Compound; Space group; Method; Lowest plasma frequency ωp [eV]
Li3Mg7Al2Zn2; P-62m; ML-r²SCAN; 4.19
WNi7; P-6m2; ML-r²SCAN; 2.29
Ca2Cu3Ga; Fmmm; ML-r²SCAN; 3.98
Sc4AlN3; P63/mmc; ML-r²SCAN; 0.79
AgAu6Zn5; Cmmm; ML-r²SCAN; 8.01
HoHfZn6Cr2Fe2; P6/mmm; ML-r²SCAN; 1.83
Nb7Al3Ir4; I-42m; ML-r²SCAN; 1.96
Mg2AuGe; P4/mmm; ML-r²SCAN; 8.10